Neural-network predictions for known or invented materials (not first-principles results)

ML-r2SCAN predicts that a film of Ca$_{5}$Au$_{2}$ on 6H-SiC(0001) has a γ$_{int}$ of 1.43 J m⁻².
ML-r2SCAN gives a (11$\bar{2}$1)-oriented trigonal Co-Ni-Ir compound CoNi$_{2}$Ir$_{2}$ surface in P31m, No. 157 a workfunction of 5.21 eV.